Estimated by a model fitted to DFT

* ZnO (zinc(II) oxide), Cd(Zn)-H(i) associate: surrogate DFT-HSE06 pair binding energy for (Cd(Zn)-H(i))⁺ formed from Cd(Zn)⁰ + H(i)⁺ (positive if bound) 0.23 eV
* cubic boron monoarsenide, As(B)-Sc(B) associate: ML-DFT-HSE06 pair binding energy for neutral defects (positive if bound) 0.12 eV
* zinc-blende ZnSe in F-43m, In on Zn's site next to interstitial O: ML-predicted DFT-HSE06 pair binding energy for Fermi level at the valence band maximum (positive if bound) 0 eV
* argutite (germanium oxide), Ag(Ge)-Mg(Ge) associate: estimated DFT-HSE06 pair binding energy for (Ag(Ge)-Mg(Ge))⁺ formed from Ag(Ge)⁺ + Mg(Ge)⁰ (positive if bound) 1.28 eV
* theta-Al2O3 in C2/m, W on Al's site next to a vacancy of O: ML-estimated DFT-HSE06 pair binding energy for (W(Al)-V(O))²⁺ formed from W(Al)⁺ + V(O)⁺ (positive if bound) 1.01 eV
* bixbyite scandium(III) oxide, Te(O)-V(O) associate: estimated DFT-HSE06 pair binding energy for (Te(O)-V(O))²⁻ formed from Te(O)⁻ + V(O)⁻ (positive if bound) 1.06 eV
* AlN (aluminium nitride), As(N)-Mo(Al) associate: ML-DFT-HSE06 pair binding energy for (As(N)-Mo(Al))³⁺ formed from As(N)⁺ + Mo(Al)²⁺ (positive if bound) 0.65 eV
* hexagonal La2O3 in P-3m1, Cu on La's site next to interstitial F: surrogate DFT-HSE06 pair binding energy for neutral defects (positive if bound) 1.01 eV
* MgO (magnesia), Ga(Mg)-Cu(i) associate: ML-predicted DFT-HSE06 pair binding energy for Fermi level at the conduction band minimum (positive if bound) 0.48 eV
* 3C-carborundum, Se(Si)-V(Si) associate: ML-predicted DFT-HSE06 pair binding energy for (Se(Si)-V(Si))⁺ formed from Se(Si)²⁺ + V(Si)⁻ (positive if bound) 1.65 eV
* monoclinic zirconium oxide in P21/c, Si(Zr)-Co(i) associate: estimated DFT-HSE06 pair binding energy for Fermi level in the middle of the gap (positive if bound) 0.97 eV
* tetragonal strontium titanium oxide, Li(Sr)-O(Sr) associate: ML-DFT-HSE06 pair binding energy for neutral defects (positive if bound) 1.68 eV
* wurtzite GaN in P63mc, S on N's site next to interstitial Ni: ML-predicted DFT-HSE06 pair binding energy for neutral defects (positive if bound) 0.05 eV
* m-hafnium dioxide, Fe(Hf)-Mo(Hf) associate: estimated DFT-HSE06 pair binding energy for (Fe(Hf)-Mo(Hf))⁻ formed from Fe(Hf)⁻ + Mo(Hf)⁰ (positive if bound) 0.31 eV
* alpha-quartz silicon dioxide in P3221, F(O)-S(O) associate: ML-predicted DFT-HSE06 pair binding energy for (F(O)-S(O))²⁺ formed from F(O)⁺ + S(O)⁺ (positive if bound) -0.47 eV
* β-Ga2O3 in C2/m, As on O's site next to Si on Ga's site: ML-predicted DFT-HSE06 pair binding energy for (As(O)-Si(Ga))⁴⁺ formed from As(O)³⁺ + Si(Ga)⁺ (positive if bound) -1.22 eV